Predictions of a model fitted to DFT

YZn2Pt2 (I4/mmm) was studied in ML-r²SCAN, where its volume-specific absorption cross-section σ_abs/V of a small sphere in H₂O (700–1350 nm) equals 5.19 μm²/μm³.